| Crystal | Space group | System | Theory | Remark | Result |
|---|---|---|---|---|---|
| 53.8Ta₂O₅–36.9WO₃–9.2TiO₂ glass (mol%) | - | - | ML-r²SCAN with HSE06's shift | a learned potential made the glass; this method failed a lab check | estimated optical band gap Eg from the Tauc plot 4.21 eV |
| Ba₆P₄PdAu₉ | P6̄m2 | - | ML-r2SCAN | - | plasma energy 2.81 eV |
| Zr₀.₅₉Y₀.₄₁O₁.₆₆₄N₀.₀₈₈ glass | - | - | ML-r2SCAN | a learned potential made the glass | εs 22.2 |
| Ti14Co14SnBi7Sb7As2 | Pca21 | Co migration by the vacancy mechanism, charge: 2, path: the easiest | ML-r²SCAN+rVV10 on a learned potential's paths | - | migration barrier Em 2.00 eV |
| alumina with a largely disordered BaW overlayer | - | - | ML-r2SCAN | a learned potential made the glass; this method failed a lab check | metal gate effective work function 3.12 eV |
| 55La₂O₃–33.3HfO₂–11.7Ta₂O₅ glass (mol%) | - | - | ML-r²SCAN+rVV10 | a learned potential made the glass | energy of formation from the elements -3.67 eV per atom |
| Cu(111) on Ga2O3(100) (β-gallia structure) | - | - | ML-r²SCAN+rVV10 with HSE06 band edges | - | n-SBH 0.60 eV |
| Rb₂LiVTe₄ | Fddd | - | ML-r²SCAN+rVV10 | without LO-TO splitting | highest phonon wavenumber at q = 0 (without LO–TO splitting) 378 cm^-1 |
| Ta₄GaPtC₂ | P1̄ | - | ML-r2SCAN | - | E_form -0.62 eV per atom |
| Ge₂₉As₂₂Sb₂Nb₄₇ glass | - | - | ML-r²SCAN with HSE06's shift | a learned potential made the glass; this method failed a lab check | estimated optical band gap Eg from the Tauc plot 2.33 eV |
| Ba0.5Sr0.5HfO3/BaSn0.25Ti0.75O3 on La0.5Bi0.5In0.5Y0.5O3(001) | - | - | an ML model of a dielectric-dependent hybrid + SOC | this method failed a lab check | electron barrier from Ba₀.₅Sr₀.₅HfO₃ into BaSn₀.₂₅Ti₀.₇₅O₃ -2.16 eV |
| Ca₅GdSbO₉ | P1̄ | - | ML-HSE06 | - | ε∞ 3.41 |